# ML estimates for real and hypothetical materials

Calculations on Mg2FeO3F (space group P2, No. 3) (at T = 300 K) with ML-r2SCAN+U yield an isotopically pure lattice thermal conductivity of 11.4 W/(m K).
With ML-r²SCAN, we obtain for Ta3Ti on an Al2O3 substrate (remark: a learned potential made the glass) a unrelaxed work of separation of 3.46 J/m².